# Machine-learning estimates for materials that may not exist

Calculations on the CuZn(110)–zirconium diselenide monolayer interface with ML-r2SCAN+rVV10 with HSE06 band edges (remark: this method failed a lab check) yield an n-type Schottky barrier height of 0.24 eV.
Calculations on monolayer SnS2 on Pt(111) with ML-r2SCAN+rVV10 with HSE06 band edges (remark: this method failed a lab check) yield an n-type Schottky barrier height of 0.33 eV.
Calculations on the titanium diselenide–gallium telluride monolayer interface with ML-r2SCAN+rVV10 with HSE06 band edges (remark: this method failed a lab check) yield an n-type Schottky barrier height of 1.67 eV.
Calculations on the iridium(111)–gallium selenide monolayer interface with ML-r2SCAN+rVV10 with HSE06 band edges (remark: this method failed a lab check) yield an n-type Schottky barrier height of 1.01 eV.
Calculations on monolayer PdSe2 on In(001) with ML-r2SCAN+rVV10 with HSE06 band edges (remark: this method failed a lab check) yield an n-type Schottky barrier height of 0.65 eV.
Calculations on the cadmium(101̄0)–h-BN monolayer interface with ML-r2SCAN+rVV10 with HSE06 band edges (remark: this method failed a lab check) yield an n-type Schottky barrier height of 2.71 eV.
With ML-r2SCAN+rVV10 with HSE06 band edges, we obtain for the PtTe–zirconium diselenide monolayer interface (remark: this method failed a lab check) an n-type Schottky barrier height of 0.24 eV.
Calculations on the chromium(110)–platinum diselenide monolayer interface with ML-r2SCAN+rVV10 with HSE06 band edges (remark: this method failed a lab check) yield an n-type Schottky barrier height of 1.24 eV.